Learned estimates of DFT results for known or invented materials

Calculations on Sm2Tm2Sc4Si3C3 in C2/m with ML-DFT (r2SCAN) yield a plasma energy ħω_p of 1.16 eV.
Calculations on tetragonal Na16S7 in I4, No. 79 (at T = 300 K) with ML-DFT (r2SCAN) yield a phonon thermal conductivity of the isotopically pure crystal of 1.08 W/m·K.
Calculations on monoclinic NiLaNaTeO6 in P2_1/m, No. 11 with ML-DFT (r2SCAN) yield a predicted band gap of 2.44 eV.
With ML-hybrid DFT (HSE06), we obtain for hydrogen in an interstitial position in tetragonal Ga2SbSe4 in P4/nnc, No. 126 (remark: further charges may be stable) a (0/-1) level relative to the valence band maximum of 1.46 eV.
With ML-r2SCAN+rVV10, we obtain for a Be(0001)/TeO2(100) stack (remark: this method failed a lab check) an ideal work of separation of 1.96 J m⁻².
With ML-r2SCAN+rVV10, we obtain for the SnCPH3O3 bilayer (remark: this method failed a lab check) a W_sep of 0.205 J m⁻².
With ML-r2SCAN+rVV10 with HSE06 band edges, we obtain for a film of cubic GeTe(110) on InI(111) a hole barrier from the film into the substrate of 0.49 eV.
Calculations on tetragonal Ir2Tm5 in I-4m2, No. 119 with ML-r2SCAN+rVV10 yield a modulus of rigidity of 26.8 GPa.
With ML-DFT (r2SCAN), we obtain for orthorhombic Co5Fe6Y6Ca2C7 in Cmcm, No. 63 a plasma energy ħω_p of 1.39 eV.
Calculations on monoclinic Rh3TaGe3 in Pm, No. 6 with ML-DFT (r2SCAN) yield a plasma energy ħω_p of 2.92 eV.
Calculations on migration of the copper interstitial in hexagonal CuZr5Ge3 in P6_3/mcm, No. 193 (path: the easiest) with ML-r2SCAN on a learned potential's paths yield a barrier height for migration of 0.39 eV.
With ML-r2SCAN+rVV10 with HSE06 band edges, we obtain for P63/mmc Be(0001) on Fm-3m KI(100) (remark: this method failed a lab check) a ΦBn of 3.50 eV.
With ML-HSE06 + spin-orbit coupling, we obtain for the junction between SiGe (6.25% Ge) and SiGe (81.25% Ge) on Si0.75Ge0.25(001) (remark: this method failed a lab check) a hole barrier from the first layer into the second layer of -0.70 eV.
With ML-DFT (r2SCAN), we obtain for the (10-10) surface of BiPN in P321 (from the bulk band edges) an E_vac − E_VBM of 4.18 eV.
Calculations on orthorhombic Bi2La4S9 in Pnma, No. 62 with ML-DFT (r2SCAN) yield a r2SCAN high-frequency relative permittivity of 8.6.
Calculations on the orthorhombic NbThGe2 (011) surface in Pnma, No. 62 with ML-r2SCAN+rVV10 yield a work function Φ of 3.29 eV.
Calculations on a CuAu(101)/CaSnO3(001) stack with ML-r2SCAN+rVV10 (remark: this method failed a lab check) yield an ideal work of separation of 1.24 J m⁻².
Calculations on a vanadium-on-zirconium substitution in monoclinic Zr3O3N2 in Cm, No. 8 with ML-r2SCAN with HSE06 band edges (remark: further charges may be stable) yield a (+1/0) level relative to the valence band maximum of 1.91 eV.
Calculations on monoclinic Pt2NiCu6In9Mg in C2/m, No. 12 with ML-DFT (r2SCAN) yield a plasma energy ħω_p of 5.89 eV.
With ML-r2SCAN with HSE06 band edges, we obtain for an aluminum-on-silicon substitution in orthorhombic LiSi2N3 in Cmc2_1, No. 36 (in the growth regime where the defect forms most readily) (remark: further charges may be stable) a defect formation energy at mid-gap of -0.19 eV.
Calculations on MgCu2 on a SiGe(110) substrate with ML-DFT (r2SCAN) yield an interfacial energy σ of 0.67 J m⁻².
Calculations on the tetragonal Mn3O4 (001) surface in I4_1/amd, No. 141 with ML-DFT (r2SCAN) yield a r²SCAN ΔE_ads(H) of -0.44 eV.
Calculations on hexagonal FeNbAg2S4 in P-6m2, No. 187 with ML-DFT (r2SCAN) yield a modulus of rigidity of 24.2 GPa.
With ML-r2SCAN+rVV10 with HSE06 band edges, we obtain for a film of ZnCr2O4(110) on La2TiO5(001) a hole barrier from the film into the substrate of 0.79 eV.
Calculations on tetragonal YBa2O3Br in P4/nmm, No. 129 with ML-DFT (r2SCAN) yield a modulus of rigidity of 29.0 GPa.
With ML-DFT (r2SCAN), we obtain for orthorhombic Au2Ag2Sr7 in Imm2, No. 44 a modulus of rigidity of 10.2 GPa.
Calculations on K2HfIBr3F2 in P4mm with ML-r2SCAN+rVV10 yield an electron effective mass m* of 2.19 m_0.
Calculations on C6H10Ba2O12S2 in P21/m with ML-r2SCAN+rVV10 yield a mh* of 7.7 m_0.
Calculations on a neutral magnesium monovacancy in cubic Mg4P6N12S in I-43m, No. 217 (Mg-rich) with ML-DFT (r2SCAN) yield an E_form of 8.10 eV.
Calculations on the orthorhombic TiGa2O2 (100) surface in C222_1, No. 20 with ML-DFT (r2SCAN) yield a surface energy σ of 0.51 J m⁻².
With ML-r2SCAN and HSE06, we obtain for orthorhombic Al3RbP6O20 in C222_1, No. 20 a high-frequency relative permittivity of 2.30.
Calculations on Ba3Sr3Sc2V4Pd6 in P4/mmm with ML-DFT (r2SCAN) yield a plasma energy ħω_p of 1.91 eV.